Within an ML model of the study of a defect (r2SCAN+rVV10, against HSE06's band edges), Nb substituting for As (Nb<sub>As</sub>) in ZnAlAsS (P2<sub>1</sub>3) (remark: further charges may be stable) is found to have a defect formation energy for a midgap Fermi level, minimized over the allowed atomic chemical potentials of 3.23 eV.

Within an ML model of the study of a defect (r2SCAN+rVV10, against HSE06's band edges), a Mg interstitial (Mg<sub>i</sub>) in ZnTe (P6<sub>4</sub>22) (remark: further charges may be stable) is found to have a defect formation energy for a midgap Fermi level, minimized over the allowed atomic chemical potentials of 1.58 eV.

Within ML-r2SCAN+rVV10 with HSE06 band edges, Eu substituting for Ag (Eu<sub>Ag</sub>) in LuAgV<sub>2</sub>Te<sub>4</sub> (P2<sub>1</sub>/m) (in the growth that favours it most) (remark: further charges may be stable) is found to have a ΔH<sub>f</sub> (E<sub>F</sub> = E<sub>VBM</sub> + E<sub>g</sub>/2) of 1.82 eV.

A Na-on-B antisite (Na<sub>B</sub>) in CsKNaBP<sub>2</sub> (P4/nmm) (in the growth that favours it most) was studied in ML-r2SCAN+rVV10 with HSE06 band edges (remark: further charges may be stable), where its ΔH<sub>f</sub> (E<sub>F</sub> = E<sub>VBM</sub> + E<sub>g</sub>/2) equals 1.41 eV.